Q: What does ML-r²SCAN give for HLaO5S (P2_1/c)?
A: The ωLO,max is 3676 cm⁻¹.

Q: What does ML-r2SCAN+rVV10 and r2SCAN give for ordered Mg0.8Zn0.2S (I-4m2)?
A: The ωLO,max is 437 cm⁻¹.

Task: estimate the ML-r2SCAN+U and HSE06 result for Fe4Mg3O33V12 (P2_12_12_1).
Answer: ωLO,max 931 cm⁻¹

Task: estimate the ML-r²SCAN result for INaO6Sr2 (P4/mmm).
Answer: ωLO,max 780 cm⁻¹

Q: What does ML-r²SCAN give for Al14As6C9N20 (Pc)?
A: The ωLO,max is 2131 cm⁻¹.

Q: What does ML-r2SCAN+rVV10 and r2SCAN give for Tl2PbZrS4 (C2/c)?
A: The ωLO,max is 313 cm⁻¹.

Q: What does ML-r2SCAN and r2SCAN+rVV10 give for BeInLiTe3 (P-4)?
A: The ωLO,max is 465 cm⁻¹.

Task: estimate the ML-r2SCAN+U and HSE06 result for MgN2Si (P2_1/m).
Answer: ωLO,max 1103 cm⁻¹

Task: estimate the ML-r²SCAN result for BBaGaO4 (C2).
Answer: ωLO,max 1198 cm⁻¹

Q: What does ML-r²SCAN give for GeIn2MgN4 (Pmn2_1)?
A: The ωLO,max is 729 cm⁻¹.

Q: What does ML-r2SCAN and r2SCAN+rVV10 give for TcPd2S3O9 (C2/m)?
A: The ωLO,max is 1084 cm⁻¹.

Task: estimate the ML-r2SCAN+rVV10 and r2SCAN result for MoOSe (R3m).
Answer: ωLO,max 612 cm⁻¹

Q: What does ML-r2SCAN and r2SCAN+rVV10 give for Bi3In3Ru2S5Te8 (Pca2_1)?
A: The ωLO,max is 334 cm⁻¹.

Task: estimate the ML-r2SCAN and r2SCAN+rVV10 result for As3Ge4LaS6Se6 (Cm).
Answer: ωLO,max 382 cm⁻¹

Task: estimate the ML-r²SCAN result for Ag2PtF6 (Cmm2).
Answer: ωLO,max 612 cm⁻¹

Q: What does ML-r2SCAN and r2SCAN+rVV10 give for Ge2NaP3S6Sr (Cmcm)?
A: The ωLO,max is 547 cm⁻¹.

Q: What does ML-r²SCAN give for SrCuTeF (P4/nmm)?
A: The ωLO,max is 339 cm⁻¹.

Task: estimate the ML-r2SCAN+rVV10 and r2SCAN result for Ba3NP (P6_3/mmc).
Answer: ωLO,max 422 cm⁻¹

Q: What does ML-r²SCAN give for BaYCu2O5 (P21/c)?
A: The ωLO,max is 655 cm⁻¹.

Task: estimate the ML-r2SCAN+U and HSE06 result for B2O6SrW (R-3).
Answer: ωLO,max 1385 cm⁻¹

Task: estimate the ML-r²SCAN result for Sr2Mg2P2O (I4/mmm).
Answer: ωLO,max 476 cm⁻¹

Q: What does ML-r2SCAN and HSE06 give for MgCuNiMoO6 (P1)?
A: The ωLO,max is 853 cm⁻¹.

Task: estimate the ML-r2SCAN+U+rVV10 and HSE06 result for CoF12Ga2O4S2 (Pmn2_1).
Answer: ωLO,max 1328 cm⁻¹

Task: estimate the ML-r2SCAN+rVV10 and r2SCAN result for Ra3(BF4)F5 (P21/c).
Answer: ωLO,max 1003 cm⁻¹

Task: estimate the ML-r²SCAN result for Be4F20GaSc3 (P6_3/mmc).
Answer: ωLO,max 982 cm⁻¹

Task: estimate the ML-r²SCAN result for Al16Ba7MnO32 (P1).
Answer: ωLO,max 976 cm⁻¹

Q: What does ML-r²SCAN give for Ca2NaGaF8 (Pm)?
A: The ωLO,max is 584 cm⁻¹.

Task: estimate the ML-r²SCAN result for N4SrTa2 (Cc).
Answer: ωLO,max 955 cm⁻¹

Q: What does ML-r2SCAN and HSE06 give for GdNaO12P4 (C2/c)?
A: The ωLO,max is 1363 cm⁻¹.

Q: What does ML-r²SCAN give for Al4AsN3 (Cmm2)?
A: The ωLO,max is 803 cm⁻¹.

Q: What does ML-r²SCAN give for CuK2O2 (P2_12_12_1)?
A: The ωLO,max is 646 cm⁻¹.

Q: What does ML-r2SCAN and r2SCAN+rVV10 give for Th4Zr7TiS24 (C2/m)?
A: The ωLO,max is 380 cm⁻¹.